Surrogate-model predictions for possibly hypothetical materials.

Compound  Space group  Case  Method  Remark  Result
a-Ga4Si21As20Se55  -  -  ML-r2SCAN+D3  a learned potential made the glass  formation energy E_f -0.3 eV per atom
Co1 Si3 Sm1  I4mm  -  ML-r²SCAN  -  plasma frequency 4.0 eV
Ba2 Bi1 In1 S5  Cmc21  N_{S}  ML-HSE  further charges may be stable  transition level ε(0/-1) measured from the VBM 0.5 eV
Ba4 N1 Sb2  I4/mmm  -  ML-r2SCAN+rVV10  -  plasma frequency 2.0 eV
ML ZrS2 supported on In(001)  -  -  ML-r2SCAN+rVV10  -  unrelaxed work of adhesion 0.5 J/m2
La6RhO12  R-3  -  ML-r²SCAN  without LO-TO splitting  highest-frequency Γ mode without LO–TO splitting 617 cm-1
Al4 La2 Mg1 Rh3  P-4m2  -  ML-r²SCAN  -  plasma frequency 4.0 eV
Zn3SeS2  Cc  -  ML-r²SCAN  -  effective mass of electrons 0.18 m₀
Al5 Cu5 Sr2  Cmmm  -  ML-r²SCAN  -  G-modulus 53 GPa
Hf1 Sc2  C2/m  -  ML-r²SCAN  -  E_form 0.0 eV per atom
ZnS0.5Te0.5/Al0.125Ga0.875As0.4375Sb0.5625 heterojunction, strained to In0.625Al0.375As (001)  -  -  ML-HSE06 + spin-orbit coupling  this method failed a lab check  conduction band discontinuity ΔEc (positive if higher in the second layer) -0.3 eV
Ag3 Ca1 Pd6 Sb6 Sr2  P3m1  (10-12) surface plane  ML-r²SCAN  -  γ_surf 0.7 J/m2